## MgIn2(BO3)2(010) surface (space group P-1), from the bulk band edges
ML-r²SCAN results
valence band maximum below the vacuum level: 6.3 eV